Learned estimates of DFT results for real and hypothetical materials (not calculations).

When the (010) surface of MgS₂ (space group Pnnm, #58) (from the bulk band edges) is calculated with ML-HSE06 hybrid DFT, the E_vac − E_VBM is 6.3 eV.
When the (301) surface of GaTl₂Cl₉ (space group C222₁, #20) (from the bulk band edges) is calculated with ML-r2SCAN+rVV10, the E_vac − E_VBM is 8.3 eV.
When the (101̄1) surface of ZrNa₂TeO₆ (space group R3, #146) (from the bulk band edges) is calculated with ML-r2SCAN meta-GGA, the E_vac − E_VBM is 6.1 eV.
When the (101̄) surface of BiZnSr₂N (space group P2₁/m, #11) (from the bulk band edges) is calculated with ML-r2SCAN meta-GGA, the E_vac − E_VBM is 3.2 eV.
When the (101̄1) surface of RhNaO₂ (space group R3̄m, #166) (from the bulk band edges) is calculated with ML-r2SCAN meta-GGA, the E_vac − E_VBM is 3.8 eV.
We ran ML-HSE06 hybrid DFT on the (013) surface of C₁₄H₁₂N₂NiO₂ (space group P2₁/c, #14) (from the bulk band edges) and found that its E_vac − E_VBM is 5.7 eV.
When the (10-14) surface of LiDySe2 (space group R-3m) (from the bulk band edges) is calculated with ML-r2SCAN+rVV10 (remark: 4f levels left out), the E_vac − E_VBM is 5.3 eV.
When the (010) surface of PoO₂ (space group Pbca, #61) (from the bulk band edges) is calculated with ML-HSE06 hybrid DFT, the E_vac − E_VBM is 6.3 eV.